Compound & Space group & Functional & Predicted band gap [eV] \\
\hline
PuFe2Cu2SnI16 & P21 & ML-HSE06 & 1.0 \\
rhombohedral Nb3 Se8 Ta1 & R3̄m & ML-HSE06 & 0.0 \\